Surrogate-model predictions (not calculations):

[ML-r²SCAN+rVV10] C₁₆H₁₇NSi (space group P2₁3): effective mass of electrons = 7 mₑ
[ML-DFT-r2SCAN] BiPO₄ (space group I4₁/a): hole effective mass = 1.4 mₑ
[ML-DFT-HSE06] WOS (space group P-6m2), W vacancy (remark: further charges may be stable): (+/0) defect level above the top of the valence band = 0.2 eV
[ML-DFT-HSE06] CsTaN₂ (space group Cm): high-frequency relative permittivity = 5.1
[ML-r²SCAN+rVV10 with HSE06 band edges] trigonal Sm₂O₂S(0001)/tetragonal Si₃Ge(112) [diamond structure (110)] stack (remark: 4f levels left out): VBM of Sm₂O₂S relative to Si₃Ge = -2.5 eV
[ML-r²SCAN+rVV10] ζ-Fe2N-type V₂C(111)–TiAl(101) interface (remark: this method failed a lab check): ideal work of separation = 3.7 J m⁻²
[ML-r²SCAN+rVV10] Sn(BF₄)F (space group Cc): effective mass of electrons = 1.3 mₑ
[an ML model of the study of adsorption in HSE06 (starting from r²SCAN's structures)] Cu3Mo3Se2SBr3 (space group P4mm), (100) surface: H adsorption energy (HSE06) = 0.2 eV
[ML-RPBE] (201) Ba₇Ag₄Au surface (space group Cm): energy of hydrogen adsorption with the revised Perdew–Burke–Ernzerhof (RPBE) functional = -0.4 eV
[ML-DFT-r2SCAN] V20WO53 (space group P4/m): predicted electronic band gap = 0.6 eV
[ML-DFT-HSE06] Sr₂GaAlSe₅ (space group Cmc2₁), Te substitutional on Se (Te_Se) (remark: further charges may be stable): (+/0) defect level above the top of the valence band = 0.4 eV
[ML-DFT-r2SCAN] Cs2Cd2O3 (space group C2/m), at 300 K: isotope-pure lattice thermal conductivity (LTC) = 1.1 W/(m·K)
[ML-DFT-r2SCAN] CaPtF₆ (space group R3̄), neutral F-site vacancy (V_F), μ_F at the F-rich limit: defect formation energy = 3.7 eV
[ML-r²SCAN+rVV10] Th6Cr6Fe3Si9Au10 (space group Fmmm), (110) surface: work function φ = 4.2 eV
[ML-HSE06+SOC] AlAs₀.₆₂₅P₀.₁₈₇₅Sb₀.₁₈₇₅/Ga₀.₅In₀.₅P heterostructure grown on InP(001) (remark: this method failed a lab check): VBM of AlAs₀.₆₂₅P₀.₁₈₇₅Sb₀.₁₈₇₅ relative to In₀.₅Ga₀.₅P = 0.1 eV
[ML-DFT-r2SCAN] Zn₂As₂O₇ (space group P2₁/c): hole effective mass = 2.5 mₑ
[ML-r²SCAN+rVV10 with HSE06 band edges] cubic Ti₃AlN(100) on cubic K₂O(111) (remark: this method failed a lab check): n-type SBH = 2.3 eV
[ML-DFT-r2SCAN] Bi₂Ge₂S₅ (space group P3̄m1): E_form = -0.3 eV per atom
[ML-DFT-r2SCAN] amorphous Fe57P31Si12 (remark: a learned potential made the glass): mass per unit volume = 6.3 g/cm3
[ML-DFT-r2SCAN] amorphous Mo59Si41 (remark: a learned potential made the glass): mass per unit volume = 7.7 g/cm3
[ML-r²SCAN+rVV10 with HSE06 band edges] single-layer GaS in contact with TiSb₂ (remark: this method failed a lab check): n-type SBH = 1.0 eV
[ML-DFT-r2SCAN] Al₀.₃₅Ti₀.₂₇Y₀.₂₂Si₀.₁₆O₁.₇₁₅ glass (remark: a learned potential made the glass): predicted band gap including tail states = 3.3 eV
[ML-r²SCAN with HSE06 band edges] interface between Zr₃Co and 4H-SiC(0001̄) (remark: this method failed a lab check): n-type SBH = 1.3 eV
[ML-DFT-HSE06] AgCo₂AsS₂ (space group I4̄m2), Co on the Ag site (Co_Ag) (remark: further charges may be stable): (+/0) defect level above the top of the valence band = 0.6 eV
[ML-DFT-r2SCAN] stack with a mixed oxide of cerium (50%) and cesium (50%) between amorphous SiO₂ and amorphous HfO₂ at a coverage of 3.6×10¹⁴ cations/cm² (remark: a learned potential made the glass; this method failed a lab check; the HfO2 is largely crystalline): Vth shift = -1.01 V
[ML-r²SCAN+rVV10] single-layer GaTe in contact with HfN(100): ideal work of separation (unrelaxed) = 1.2 J m⁻²
[ML-r²SCAN+rVV10] V(110) on TaSi2(11−21) (C40 structure) (remark: this method failed a lab check): ideal work of separation = 4.7 J m⁻²
[ML-DFT-r2SCAN] (101̄4) ZnGa₃SbO₈ surface (space group R3̄m): ionisation energy = 7.1 eV
[ML-DFT-r2SCAN] Ag, dilute Sn solute: solution enthalpy referenced to the pure solute element = 0.0 eV
[ML-r²SCAN with HSE06 band edges] interface between Ta₂AlC and AlN(101̄0) (remark: this method failed a lab check): n-type SBH = 2.6 eV
[ML-r²SCAN+rVV10] Ca₃Sc₂PtO₈ (space group C2/m): incompressibility = 136 GPa
[ML-DFT-r2SCAN] Ni₂Ta₉O₆ (space group P2₁2₁2): modulus of elasticity in shear = 109 GPa